Neural-network predictions for possibly hypothetical materials

1. Ca-Pb compound Ca3Pb5 (space group Cmcm, #63), (111) face: ML-r2SCAN mean in-plane tensile surface stress 0.7 N/m
2. Ir-Mn-Al compound Ir2MnAl (space group Fm-3m, #225), (110) face: ML-r2SCAN mean in-plane tensile surface stress 3.5 N/m